Estimated by a model fitted to DFT

formula  space group  case  functional  remark  result
monoclinic Ga2O3  -  Ga-K pair (Ga_i–K_i)  ML-estimated HSE06 hybrid DFT  -  E_bind ((Ga_i-K_i)^•••• from Ga_i^••• + K_i^•, energy released on pairing) -0.89 eV
wurtzite GaN  P63mc  P on N's site next to interstitial Co  ML-predicted HSE06 hybrid DFT  -  E_bind (neutral pair from neutral constituents, energy released on pairing) 0.2 eV
monoclinic HfO2  P21/c, monoclinic  Cd-O pair (Cd_Hf–O_i)  estimated HSE06 hybrid DFT  shallow levels aren't counted  (-/0) defect level above the top of the valence band 1.58 eV
SiC  P63mc  Hf migration by the interstitial mechanism, 4H, charge +1  ML-predicted r2SCAN meta-GGA  -  migration barrier 2.26 eV
diamond cubic Si  Fd-3m, cubic  C-Pd pair (C_Si–Pd_Si)  estimated HSE06 hybrid DFT  -  E_bind (Fermi level in the middle of the gap, energy released on pairing) 0.62 eV
alpha-Al2O3  R-3c  Si on Al's site next to interstitial vanadium (V, which isn't a vacancy)  ML-predicted HSE06 hybrid DFT  -  E_bind ((Si_Al-vanadium_i)′′′ from Si_Al′′ + vanadium_i′, energy released on pairing) 2.26 eV
alpha-quartz SiO2  -  Li-Na pair (Li_i–Na_i)  estimated HSE06 hybrid DFT  shallow levels aren't counted  (0/2+) defect level below the bottom of the conduction band 2.66 eV
wurtzite AlN  -  Ta_i migration, q=+1  ML-estimated r2SCAN meta-GGA  -  migration barrier 1.83 eV
cubic BN  -  Al-Cu pair (Al_B–Cu_i)  ML-HSE06 hybrid DFT  shallow levels aren't counted  (-/+) defect level above the top of the valence band 4.64 eV